Machine-learning estimates, not calculations

HfZrO4 (Pc), Mg on Zr's site next to Zn on Zr's site, an ordered alloy; ML-estimated DFT-HSE06; binding energy of the complex ((Mg(Zr)-Zn(Zr))^{-} formed from Mg(Zr)^{0} + Zn(Zr)^{-}, positive means attraction): 1.25 eV
monoclinic indium gallium zinc oxide (P2/m, monoclinic), Se(O)–In(Ga), an ordered alloy; estimated DFT-HSE06; binding energy of the complex ((In(Ga)-Se(O))^{+} formed from In(Ga)^{0} + Se(O)^{+}, positive means attraction): 0.06 eV
low quartz (silicon dioxide), Y(Si)–Sn(Si); ML-estimated DFT-HSE06; binding energy of the complex ((Sn(Si)-Y(Si))^{-} formed from Sn(Si)^{0} + Y(Si)^{-}, positive means attraction): -0.08 eV
diamond-cubic germanium (Fd-3m, cubic), O(Ge)–Bi(Ge); surrogate DFT-HSE06; binding energy of the complex ((Bi(Ge)-O(Ge))^{-} formed from Bi(Ge)^{+} + O(Ge)^{2-}, positive means attraction): 1.61 eV
β-trisilicon tetranitride, H(i)–As(Si); ML-predicted DFT-HSE06; binding energy of the complex (EF at midgap, positive means attraction): 0.83 eV
theta-Al2O3 (C2/m), Cu on Al's site next to Zr on Al's site; ML-predicted DFT-HSE06; binding energy of the complex ((Cu(Al)-Zr(Al))^{0} formed from Cu(Al)^{-} + Zr(Al)^{+}, positive means attraction): 0.73 eV
cubic yttrium(III) oxide, Hf(Y)–Ga(Y); ML-DFT-HSE06; binding energy of the complex (EF at the CBM, positive means attraction): 0.2 eV
zinc-blende gallium(III) arsenide, Cr(i)–Si(Ga); ML-estimated DFT-HSE06; binding energy of the complex (EF at the CBM, positive means attraction): 0.2 eV
β-Ga2O3 (C2/m), F on O's site next to interstitial Cu; estimated DFT-HSE06; binding energy of the complex ((F(O)-Cu(i))^{3+} formed from F(O)^{+} + Cu(i)^{2+}, positive means attraction): -0.77 eV
polar orthorhombic hafnium dioxide (Pca21, orthorhombic), Ni(i)–Lu(Hf); ML-DFT-HSE06; binding energy of the complex (neutral pair from neutral constituents, positive means attraction): 3.08 eV
B1 magnesia, Cr(i)–Va(O); ML-DFT-HSE06; binding energy of the complex (EF at the CBM, positive means attraction): 1.27 eV
rutile stannic oxide, Si(Sn)–K(Sn); ML-DFT-HSE06; binding energy of the complex (neutral pair from neutral constituents, positive means attraction): 1.52 eV